Wherever a method is named below, the value is a machine-learned estimate of what it would give, not a calculation or measurement. Some random noise has been added.

With the ML-predicted r2SCAN functional, the interfacial segregation energy (energy at the preferred interface site, taking the semiconductor interior as zero) for substitutional Al on the Si site where V2C meets Si(001) (remark: an idealized interface) works out to about -1.74 eV.
The table lists the ML-predicted r2SCAN segregation energy (best interface site versus semiconductor bulk, negative values favour pile-up) for W on Ge(111) with an interstitial Zn atom at the interface (remark: an idealized interface) as -1.6 eV.
The ML-predicted r2SCAN prediction for the best-site segregation energy (interface minus semiconductor interior) of a single B atom replacing Si in the interfacial region of Ni3B/Si(110) (remark: an idealized interface) is about -0.4 eV.
ML-predicted r2SCAN predicts the dopant segregation energy (positive if the dopant prefers the semiconductor interior to every interface site) for one Au atom in an interstitial position at the boundary between Si(110) and a film of LaGa2 (remark: an idealized interface) to be -2.5 eV.
